According to ML-r²SCAN+rVV10, melt-quenched amorphous indium-arsenic-tellurium (7 at.% In, 52 at.% As and 41 at.% Te) (remark: a learned potential made the glass) has an elastic modulus (E) of 23 GPa.

At the ML-r2SCAN level, amorphous iron-cobalt-yttrium (62 at.% Fe, 22 at.% Co and 16 at.% Y) (remark: a learned potential made the glass; the modulus is about 15% above a fully relaxed glass's) shows an elastic modulus (E) of 103 GPa.

According to ML-r²SCAN+rVV10, melt-quenched amorphous Hf₁₁.₃Ta₁₁Si₉.₁O₆₈.₅ (remark: a learned potential made the glass) has an elastic modulus (E) of 92 GPa.

According to ML-r²SCAN+rVV10, amorphous Si72Zn28 oxynitride with 20% N (remark: a learned potential made the glass) has an elastic modulus (E) of 91 GPa.

According to ML-r²SCAN+rVV10, melt-quenched amorphous indium-silicon-tellurium (15 at.% In, 33 at.% Si and 52 at.% Te) (remark: a learned potential made the glass) has an elastic modulus (E) of 26 GPa.

According to ML-r²SCAN+rVV10, melt-quenched amorphous magnesium-antimony-selenium (12 at.% Mg, 30 at.% Sb and 58 at.% Se) (remark: a learned potential made the glass) has an elastic modulus (E) of 24 GPa.

According to ML-r²SCAN+rVV10, amorphous Ag45B40Zr15 oxide (remark: a learned potential made the glass) has an elastic modulus (E) of 62 GPa.

According to ML-r²SCAN+rVV10, melt-quenched amorphous Hf₂₇.₆Si₄Al₂O₆₆.₃ (remark: a learned potential made the glass) has an elastic modulus (E) of 140 GPa.

According to ML-r²SCAN+rVV10, melt-quenched amorphous Ba₃₂.₇Al₇.₆P₄.₅O₅₅.₃ (remark: a learned potential made the glass) has an elastic modulus (E) of 44 GPa.

At the ML-r2SCAN level, amorphous molybdenum-nickel-lanthanum-phosphorus (40 at.% Mo, 33 at.% Ni, 14 at.% La and 13 at.% P) (remark: a learned potential made the glass; the modulus is about 15% above a fully relaxed glass's) shows an elastic modulus (E) of 106 GPa.

At the ML-r²SCAN+rVV10 level, melt-quenched amorphous Ge₂₀.₆Si₅.₇Ti₅.₁Al₂.₄O₆₆.₃ (remark: a learned potential made the glass) shows an elastic modulus (E) of 51 GPa.

At the ML-r²SCAN+rVV10 level, melt-quenched amorphous Zr₁₈.₆Si₉.₃Y₆.₅O₆₅.₆ (remark: a learned potential made the glass) shows an elastic modulus (E) of 113 GPa.